# Predictions of a model fitted to DFT for real and hypothetical materials (not simulated directly)

## Ca2Ni4Pt4Si5 (space group P4/nmm)
ML-DFT (r2SCAN) results
lowest plasmon energy ħω_pl: 18.0 eV

## barium cerium chloride BaCeCl6 (space group R-3)
ML-r²SCAN+U results
hole DOS mass mdh: 11.8 m0